K4Na2Zn3Cr3O12 in P21, No. 4 by ML-r2SCAN => shear modulus 23 GPa
non-crystalline As23Te42S26Se9 by ML-r2SCAN (remark: a learned potential made the glass) => static relative permittivity 19
Tl(0001) on B2O3(01−11) (trigonal boria structure) by ML-r²SCAN+rVV10 (remark: this method failed a lab check) => interfacial work of separation 0.2 J/m^2
amorphous SiO2/HfO2 with an oxide layer of 75% La and 25% B by ML-r2SCAN (remark: a learned potential made the glass; this method failed a lab check; the HfO2 is largely crystalline) => shift in threshold voltage -0.55 V
KTmCdTe3 in Cmcm, (010) surface, from the bulk band edges by ML-HSE06 (remark: 4f levels left out) => valence band maximum below the vacuum level 3.5 eV
Ra2HfSiO6 (2 1 1) surface in Fm-3m, No. 225 by ML-r2SCAN => valence band maximum below the vacuum level 5.0 eV
largely disordered BeRh/a-ZrO2 by ML-r2SCAN (remark: a learned potential made the glass; this method failed a lab check) => effective workfunction Φ_eff 4.1 eV
SrW16O44 in R-3 by ML-r2SCAN => bulk elastic modulus 89 GPa